Vac<sub>V</sub> in Na<sub>9</sub>V<sub>3</sub>P<sub>4</sub>O<sub>22</sub> (F222, orthorhombic) was studied in ML-r²SCAN with HSE06 band edges (remark: further charges may be stable), where its transition level above valence band (0/-1) equals 2.4 eV.
Sn<sub>Sb</sub> in Sr<sub>3</sub>Al<sub>3</sub>Ge<sub>2</sub>SbO<sub>14</sub> (P321, trigonal) was studied in ML-HSE06 hybrid DFT (remark: further charges may be stable), where its transition level above valence band (0/-1) equals 1.1 eV.
La<sub>Sc</sub> in La<sub>6</sub>GdScO<sub>12</sub> (P-3m1, trigonal) was studied in ML-DD-RSH-CAM (remark: further charges may be stable), where its transition level above valence band (0/-1) equals 5.8 eV.
Within ML-r²SCAN with HSE06 band edges, N<sub>Sb</sub> in Sr<sub>3</sub>Ga<sub>3</sub>SbSi<sub>2</sub>O<sub>14</sub> (P321, trigonal) (remark: further charges may be stable) is found to have a transition level above valence band (0/-1) of 2.9 eV.
B on Si's site in SiP2O7 (P63/m) was studied in ML-DD-RSH-CAM (remark: further charges may be stable), where its transition level above valence band (0/-1) equals 3.6 eV.
Mg<sub>Ga</sub> in AgCuInGaTe<sub>4</sub> (I-4, tetragonal) was studied in ML-HSE06 hybrid DFT (remark: further charges may be stable), where its transition level above valence band (0/-1) equals 0.0 eV.
V<sub>S</sub> in K<sub>2</sub>NHS<sub>2</sub>O<sub>7</sub> (P2<sub>1</sub>/c, monoclinic) was studied in ML-HSE06 hybrid DFT (remark: further charges may be stable), where its transition level above valence band (0/-1) equals 3.6 eV.
Within ML-r²SCAN with HSE06 band edges, P on Si's site in MgAl2SiAs4 (I-42m) (remark: further charges may be stable) is found to have a transition level above valence band (0/-1) of 1.8 eV.
Within ML-HSE06 hybrid DFT, Mg<sub>In</sub> in InP (indium phosphide) (P6<sub>3</sub>mc, hexagonal) (remark: further charges may be stable) is found to have a transition level above valence band (0/-1) of 0.1 eV.
Within ML-HSE06 hybrid DFT, Sn<sub>As</sub> in BeGeAs<sub>2</sub> (I-42d, tetragonal) (remark: further charges may be stable) is found to have a transition level above valence band (0/-1) of 0.5 eV.
Li<sub>Mg</sub> in MgCr<sub>6</sub>Hg<sub>2</sub>Se<sub>12</sub> (Pbam, orthorhombic) was studied in ML-r²SCAN with HSE06 band edges (remark: further charges may be stable), where its transition level above valence band (0/-1) equals 0.1 eV.
Within ML-r²SCAN with HSE06 band edges, N<sub>O</sub> in orthorhombic barium disilicate (remark: further charges may be stable) is found to have a transition level above valence band (0/-1) of 2.6 eV.
Ti on Fe's site in FeTiRuO6 (P-31c) was studied in ML-r²SCAN with HSE06 band edges (remark: further charges may be stable), where its transition level above valence band (0/-1) equals 1.9 eV.
O<sub>Cl</sub> in TaI<sub>2</sub>Cl<sub>2</sub> (Immm, orthorhombic) was studied in ML-HSE06 hybrid DFT (remark: further charges may be stable), where its transition level above valence band (0/-1) equals 1.1 eV.
Within ML-r²SCAN with HSE06 band edges, N<sub>O</sub> in CdGeO<sub>3</sub> (cadmium metagermanate) (Pnma, orthorhombic) (remark: further charges may be stable) is found to have a transition level above valence band (0/-1) of 2.0 eV.
Within ML-DD-RSH-CAM, V<sub>Te</sub> in In<sub>2</sub>Te<sub>5</sub> (diindium pentatelluride) (Cmc2<sub>1</sub>, orthorhombic) (remark: further charges may be stable) is found to have a transition level above valence band (0/-1) of 1.0 eV.